Learned estimates of DFT results for materials that may not exist.

1. Ba$_5$B$_3$O$_9$GeN (space group #20), (110)-oriented surface: ML-DFT (r2SCAN) E$_{surf}$ 0.65 J/m²
2. Ba2Ru (space group I4/mcm), (112) surface: ML-DFT (r2SCAN) E$_{surf}$ 0.35 J/m²
3. MnCu$_2$SiTe$_4$ (space group #7), (110)-oriented surface: ML-DFT (r2SCAN) E$_{surf}$ 0.27 J/m²
4. InCdAgSe$_3$ (space group #122), (110)-oriented surface: ML-r2SCAN+rVV10 E$_{surf}$ 0.48 J/m²